Surrogate-model predictions

At the estimated DFT-HSE06 level, aluminum-site zinc paired with a native oxygen interstitial in α-Al2O3 [R-3c] (remark: shallow levels aren't counted) shows a (2+/+) thermodynamic transition level above the valence band edge of 0.16 eV.